Neural-network predictions for real and hypothetical materials:

Zr(SO4)2·2H2O (P-1)
functional: ML-HSE06
estimated band gap: 6.08 eV

BaZn2Si2O7 (Cmcm), nitrogen-on-oxygen substitution
functional: ML-r2SCAN with HSE06 band edges
remark: further charges may be stable
transition level above valence band (0/-1): 2.56 eV

Bi(0001)/single-layer α-In2Se3 (octahedral In down)
functional: ML-r2SCAN+rVV10 with HSE06 band edges
remark: this method failed a lab check
electron barrier: -0.43 eV

Ti63Fe (Fmm2)
functional: ML-PBEsol
shear modulus: 43.8 GPa

RbPdF4 (C2/c), (11-1) surface
functional: ML-r2SCAN
ionization energy: 6.31 eV

bilayer La2SeI2
functional: ML-r2SCAN+rVV10
remark: this method failed a lab check
work of separation: 0.206 J/m²

Ce2GeTe4 (C2/m), germanium on the cerium site
functional: an ML model of the study of a defect (r2SCAN+rVV10, against HSE06's band edges)
remark: further charges may be stable
defect's formation energy in mid-gap, under the growth that favours it: 0.55 eV

La5Sm3Pb2O14 (R-3m)
functional: ML-r2SCANh
remark: 4f levels left out
estimated band gap: 3.64 eV

In2CuGa (I4/mmm), (001) surface
functional: ML-PBEsol
work function: 4.17 eV

Ca2CdSnO4 (I-42m)
functional: ML-r2SCAN+rVV10
remark: without LO-TO splitting
highest zone-center phonon frequency: 546 cm-1

amorphous As10S29Se61
functional: ML-r2SCAN with HSE06's shift
remark: a learned potential made the glass; this method failed a lab check
estimated Tauc gap: 1.67 eV

C4H10ONBr (P21/c)
functional: ML-r2SCAN+rVV10
formation energy: -0.35 eV/atom

Sr19SnBi8H4N2O (P21)
functional: ML-r2SCAN+rVV10
mean electron effective mass: 0.73 m_e

NaAlMo2S7 (P2/m)
functional: ML-HSE06+D3
estimated band gap: 1.73 eV

amorphous Si97N3 oxynitride with 47% N
functional: ML-r2SCAN with HSE06's shift
remark: a learned potential made the glass; this method failed a lab check
estimated Tauc gap: 5.16 eV

BaZn15In2Cu2S20 (P21/c)
functional: ML-r2SCANh
formation energy: -0.99 eV/atom

Nd18Np3Be2GeO40 (P21)
functional: ML-r2SCAN
electronic permittivity: 4.28

Zn16InRh7 (Pmmn)
functional: ML-r2SCAN
plasma frequency: 4.25 eV

Ca7Sn16TiO32 (P1)
functional: ML-r2SCAN
bulk modulus: 74 GPa

SrLiYHf2S7 (C2/m)
functional: ML-DD-r2SCANH with spin-orbit coupling
estimated band gap: 2.80 eV

Sr2O(SeO4) (C2/m), (001)-oriented surface, from the bulk band edges
functional: ML-HSE06
ionization energy: 6.70 eV

Y2ScNbO7 (Imm2), temperature: 300
functional: ML-r2SCAN
mean lattice thermal conductivity with one isotope of each element at 300 K by the Boltzmann equation in r2SCAN: 2.29 W/(m K)

YAs5O14 (C2/c), Y vacancy
functional: ML-HSE06
remark: further charges may be stable
transition level above valence band (+1/0): 1.35 eV

crystalline NiCu on ZrO2
functional: ML-r2SCAN
remark: a learned potential made the glass
unrelaxed work of separation: 1.23 J/m²

Bi(01-12) on TaNi2(001)
functional: ML-r2SCAN+rVV10
remark: this method failed a lab check
work of separation: 2.15 J/m²

Ni3PdGeSi (P-6m2)
functional: ML-r2SCAN
shear modulus: 69 GPa

La3Sn2InTe8 (C2/m)
functional: ML-r2SCAN+rVV10
remark: without LO-TO splitting
highest zone-center phonon frequency: 154 cm-1

Hg5MgS6 (P31m)
functional: ML-HSE06
estimated band gap: 0.87 eV

Rb2CaI2F2 (I4/mmm)
functional: ML-r2SCAN+rVV10
hole mass: 2.20 m_e

RbLaO2(10-14) on top of CuCrO2(1-102)
functional: ML-r2SCAN+rVV10 with HSE06 band edges
valence offset (film less substrate): -1.19 eV

LaGaOS (P4/nmm), gallium-site vacancy, growth conditions most conducive to defect formation
functional: ML-r2SCAN with HSE06 band edges
remark: further charges may be stable
formation energy with Fermi level in mid gap: -0.19 eV

Ba6ZnIn3(001) surface (P21/m)
functional: ML-r2SCAN
work function: 2.38 eV